Surrogate-model predictions

Q: What does ML-predicted r2SCAN+rVV10 give for cubic Rb2Se(110) covered by orthorhombic YScO3(100)?
A: The work of separation is 0.92 J/m².

Q: What does ML-predicted r2SCAN+rVV10 give for monoclinic CuAl(10-1) covered by cubic Pd(100)?
A: The work of separation is 4.48 J/m².

Task: estimate the ML-predicted r2SCAN+rVV10 result for cubic BeS(100) covered by tetragonal Mo5Si3(100) (remark: this method failed a lab check: work of separation).
Answer: work of separation 2.09 J/m²

Q: What does ML-predicted r2SCAN+rVV10 give for rhombohedral TlErS2(0001) covered by tetragonal Ti5Si4(100) (remark: this method failed a lab check: work of separation)?
A: The work of separation is 1.14 J/m².

Task: estimate the ML-predicted r2SCAN+rVV10 result for I4/m Nb5Se4(110) on P3121 BeF2(10-10) (remark: this method failed a lab check: work of separation).
Answer: work of separation 0.61 J/m²

Q: What does ML-predicted r2SCAN+rVV10 give for orthorhombic Sr2Ge(100) covered by trigonal SrSb2O6(11-20)?
A: The work of separation is 2.3 J/m².

Task: estimate the ML-predicted r2SCAN+rVV10 result for tetragonal Zr2Si(101) covered by cubic Ir(111).
Answer: work of separation 4.9 J/m²

Q: What does ML-predicted r2SCAN+rVV10 give for C2/m Gd3BiO3(100) on F-43m ZnS(100)?
A: The work of separation is 1.14 J/m².

Task: estimate the ML-predicted r2SCAN+rVV10 result for hexagonal Si3N4(10-10) covered by cubic Rb2Se(110).
Answer: work of separation 1.57 J/m²

Q: What does ML-predicted r2SCAN+rVV10 give for tetragonal ZrO2(101) covered by cubic Pd(111) (remark: this method failed a lab check: work of separation)?
A: The work of separation is 1.4 J/m².

Task: estimate the ML-predicted r2SCAN+rVV10 result for orthorhombic SrSi6N8(110) covered by orthorhombic GeSe(100).
Answer: work of separation 0.95 J/m²

Q: What does ML-predicted r2SCAN+rVV10 give for tetragonal Y2Ge2O7(001) covered by cubic TiC(100) (remark: this method failed a lab check: work of separation)?
A: The work of separation is 1.14 J/m².

Q: What does ML-predicted r2SCAN+rVV10 give for orthorhombic CaTiO3(001) covered by cubic PrPt2(110) (remark: this method failed a lab check: work of separation)?
A: The work of separation is 1.81 J/m².

Task: estimate the ML-predicted r2SCAN+rVV10 result for P4/mmm CuAu(110) on P42/mnm TiO2(110) (remark: this method failed a lab check: work of separation).
Answer: work of separation 0.88 J/m²

Q: What does ML-predicted r2SCAN+rVV10 give for cubic ZnSe(110) covered by tetragonal Ga2AsP(100) [zincblende (110)]?
A: The work of separation is 1.51 J/m².

Task: estimate the ML-predicted r2SCAN+rVV10 result for orthorhombic BaZnF4(110) covered by cubic LaCd(110) (remark: this method failed a lab check: work of separation).
Answer: work of separation 1.66 J/m²